Crystal & Space group & System & Method & Remark & Result \\
\hline
tetragonal Ir2Sb2TeS & No. 123 & - & ML-HSE06 & - & predicted E_gap 0.18 eV \\
melt-quenched amorphous 56.2In2O3·26.6MgO·17.2SiO2 & - & - & ML-r²SCAN+rVV10 & a learned potential made the glass & mass density ρ_m 5.93 g/cm³ \\
ScAg6Al6 & Immm & (101) surface & an ML model of the study of adsorption in HSE06+D4 (starting from r²SCAN+rVV10's structures) & - & HSE06-D4 E_ad of O -1.68 eV \\
Hf4PtSi5 & Pmmn & (021) surface & ML-r2SCAN & - & vacuum work function 4.33 eV \\
Sr4AlBi2BO12 & Fm-3m & - & ML-r²SCAN+U & - & E_form -2.48 eV/atom \\
monoclinic SrMnWO6 & No. 13 & - & ML-r²SCAN+U & - & E_form -2.45 eV/atom \\
Nb2AlC–AlGaN2(000-1) interface & - & - & ML-r2SCAN & - & interfacial energy γ -1.01 J/m² \\
rhombohedral PtSnI6 & No. 148 & - & ML-r²SCAN+rVV10 & - & effective mass of electrons 0.89 m0 \\